1. monoclinic B8P3H15C2N10 (space group P2_1/c, #14): ML-r²SCAN+rVV10 hole effective mass m_p* 5.4 mₑ
2. orthorhombic Sn3ZrF10 (space group Cmcm, #63): ML-DFT (r2SCAN) hole effective mass m_p* 3.8 mₑ
3. cubic Si3PH6 (space group I2_13, #199): ML-DFT (r2SCAN) hole effective mass m_p* 3.12 mₑ
4. K2MgNp2S6 (space group C2/m): ML-r²SCAN+rVV10 hole effective mass m_p* 15.3 mₑ
5. Sr4Ca2I3Br9 (space group R-3): ML-r²SCAN+rVV10 hole effective mass m_p* 3.7 mₑ
6. cubic Mn8Te7Se (space group F-43m, #216): ML-DFT (r2SCAN) hole effective mass m_p* 1.10 mₑ
7. monoclinic PdZnV2F14 (space group C2/c, #15): ML-r²SCAN+U hole effective mass m_p* 13.6 mₑ
8. monoclinic (NH4)2SO3·H2O (space group P2_1/c, #14): ML-r²SCAN+rVV10 hole effective mass m_p* 17.2 mₑ